# Machine-learning estimates for possibly hypothetical materials (not calculations)

Y2Ga3Sn3 (Pmmm, no. 47) was studied in ML-r²SCAN, where its least unscreened plasma energy over polarisations equals 5.84 eV.
CaRuSb2 (Cmcm, no. 63) was studied in ML-r2SCAN+rVV10, where its least unscreened plasma energy over polarisations equals 2.68 eV.
Within ML-r²SCAN, La2Ru3Zn (R-3m, no. 166) is found to have a least unscreened plasma energy over polarisations of 3.31 eV.
Mg5Pd2Ni5 (C2/m) was studied in ML-r²SCAN, where its least unscreened plasma energy over polarisations equals 3.91 eV.
Within ML-r²SCAN, NiGa2Te4 (C2/m, no. 12) is found to have a least unscreened plasma energy over polarisations of 0.85 eV.
Nb4CaN2 (Cmcm, no. 63) was studied in ML-r²SCAN, where its least unscreened plasma energy over polarisations equals 2.15 eV.
Within ML-r²SCAN, Sr3Ca7Ag2Pd2 (P-1) is found to have a least unscreened plasma energy over polarisations of 2.39 eV.
CaWSi3 (C2/m, no. 12) was studied in ML-r²SCAN, where its least unscreened plasma energy over polarisations equals 1.80 eV.
Within ML-r²SCAN, Be3SrB4 (Amm2, no. 38) is found to have a least unscreened plasma energy over polarisations of 2.42 eV.
Te7PtRh3O (C2/m, no. 12) was studied in ML-r2SCAN+rVV10, where its least unscreened plasma energy over polarisations equals 2.19 eV.
Y9Sc6Fe5Ge15 (Cmcm) was studied in ML-r²SCAN, where its least unscreened plasma energy over polarisations equals 1.11 eV.
Y3Pt7Pd2 (R-3m, no. 166) was studied in ML-r²SCAN, where its least unscreened plasma energy over polarisations equals 2.72 eV.
ScAlCu2As4 (P4mm, no. 99) was studied in ML-r²SCAN, where its least unscreened plasma energy over polarisations equals 1.35 eV.
Within ML-r²SCAN, Fe3NiRh4 (Pmmm, no. 47) is found to have a least unscreened plasma energy over polarisations of 4.79 eV.
Within ML-r²SCAN, BaMgSn3 (I4mm, no. 107) is found to have a least unscreened plasma energy over polarisations of 1.54 eV.
Within ML-r²SCAN, Y5PdSn2 (Pbam, no. 55) is found to have a least unscreened plasma energy over polarisations of 1.47 eV.